Machine-learning estimates, not calculations

compound, functional, remark, ideal work of separation [J/m²]
Cu(100)/DyNiSb(100), ML-predicted r²SCAN+rVV10, this method failed a lab check: work of separation, 2.4
hexagonal GaN(11-20)/cubic PbTiO₃(110), ML-predicted r²SCAN+rVV10, -, 1.6
Sn(110)/ZnO(0001)A, ML-predicted r²SCAN+rVV10, this method failed a lab check: work of separation, 1.8
YGa₂(0001)/Sr(0001), ML-predicted r²SCAN+rVV10, -, 2.2
Pnnm Ti2Se(010) on Pm-3m SrMg(100), ML-predicted r²SCAN+rVV10, -, 1.8
NdB₆(111)/CoGa(110), ML-predicted r²SCAN+rVV10, -, 2.2
I4/mcm TiSb2(101) on I4/mcm AgAuF4(100), ML-predicted r²SCAN+rVV10, this method failed a lab check: work of separation, 2.7
B-terminated MgB₂(0001) covered by Fe(110), ML-predicted r²SCAN+rVV10, "this method has passed no lab check, and failed one on pairs that react", 5.5
hexagonal C(0001)/rhombohedral GeTe(11-20), ML-predicted r²SCAN+rVV10, this method failed a lab check: work of separation, 0.3
R-3 Pd20Te7(01-12) on Pm-3m FeCo(110), ML-predicted r²SCAN+rVV10, -, 2.9
Pm-3n Nb3Au(100) on Pm-3m ErMg(100), ML-predicted r²SCAN+rVV10, -, 3.3
Al-terminated Nb₂AlC(0001) covered by K(110), ML-predicted r²SCAN+rVV10, "this method has passed no lab check, and failed one on pairs that react", 0.9
Nb(100)/KI(100), ML-predicted r²SCAN+rVV10, this method failed a lab check: work of separation, 0.5
Cr₃C₂(101)/Ni₂In₃(10-10), ML-predicted r²SCAN+rVV10, -, 3
ZrB₂(0001)/PrOCl(001), ML-predicted r²SCAN+rVV10, this method failed a lab check: work of separation, 0.9
Pnma Cr3C(001) on Pnma ZrPtGe(001), ML-predicted r²SCAN+rVV10, -, 4.6